{"compound": "Ca4SbPO", "space_group": "I4mm", "method": "ML-HSE06", "high-frequency dielectric constant ε∞": 6.86}
{"compound": "In2GaAs3", "space_group": "No. 20", "method": "ML-r2SCAN", "r2SCAN-calculated ε_inf": 12.8}
{"compound": "CoGeIrO6", "space_group": "No. 4", "method": "ML-HSE06", "high-frequency dielectric constant ε∞": 9.4}
{"compound": "Nb2Fe2BiSb", "space_group": "No. 6", "method": "ML-HSE06", "high-frequency dielectric constant ε∞": 20.9}
{"compound": "MgZn4Te5", "space_group": "P3m1", "method": "ML-r2SCAN and r2SCAN+rVV10", "high-frequency dielectric constant ε∞": 6.99}
{"compound": "Eu2H3Cl", "space_group": "No. 164", "method": "ML-r2SCAN and HSE06", "high-frequency dielectric constant ε∞": 4.99}
{"compound": "Cu3(AsO4)2", "space_group": "I-43m", "method": "ML-r2SCAN+U and HSE06", "high-frequency dielectric constant ε∞": 3.66}
{"compound": "SrAl2As2O7", "space_group": "No. 167", "method": "ML-r2SCAN", "r2SCAN-calculated ε_inf": 2.91}
{"compound": "NaAuHfO3", "space_group": "No. 11", "method": "ML-HSE06", "high-frequency dielectric constant ε∞": 4.19}
{"compound": "Ca2Si7S8O8", "space_group": "No. 12", "method": "ML-r2SCAN", "r2SCAN-calculated ε_inf": 3.19}
{"compound": "La12Al15B5O48", "space_group": "No. 35", "method": "ML-HSE06, on the structure from r2SCANh", "high-frequency dielectric constant (HSE06)": 3.31}
{"compound": "C27H41NO8S", "space_group": "No. 1", "method": "ML-r2SCAN", "high-frequency dielectric constant ε∞": 2.47}